Surrogate-model predictions

With ML-estimated HSE06, we obtain for a complex of a Zr atom occupying a Hf site and a H interstitial in monoclinic HfO2 a binding energy, neutral complex from neutral partners of 0.21 eV.